## RbBa2Ta3S10 [No. 123]
ML-r2SCAN+rVV10 results
compression modulus: 43.1 GPa

## Cs2YP2S7 [C2]
ML-r2SCAN+rVV10 results
compression modulus: 19.2 GPa